Q: What does ML-HSE06 + SOC give for the In0.125Ga0.875As0.0625P0.9375/GaAsP (12.5% P) heterojunction grown on GaAs(110) (remark: this method failed a lab check)?
A: The barrier height for electrons going from In0.125Ga0.875As0.0625P0.9375 to GaAs0.875P0.125 is -0.1 eV.

Task: estimate the ML-HSE06 + SOC result for the InGaP (43.75% In)/AlAsP (93.75% P) heterojunction grown on Ge(110) (remark: this method failed a lab check).
Answer: barrier height for electrons going from In0.4375Ga0.5625P to AlAs0.0625P0.9375 -0.3 eV